Q: What does ML-r2SCAN+rVV10 give for Te-Bi-S-Sb glass (26 at.% Bi, 24 at.% S and 2 at.% Sb, balance Te) (remark: a learned potential made the glass)?
A: The Young's modulus of elasticity is 21.5 GPa.